compound	space group	system	functional	surface formation energy [J/m2]
NaBa3SiS3	Pban	(110)-oriented surface	ML-r2SCAN	0.42
Sr7Hf(BO3)6	R-3	(10-14) surface	ML-r2SCAN	0.98
Zr6Ge2O	P4/mnc	(111) surface	ML-r2SCAN	1.73
C2Cu	I4/mmm	(110)-oriented surface	ML-r2SCAN	0.42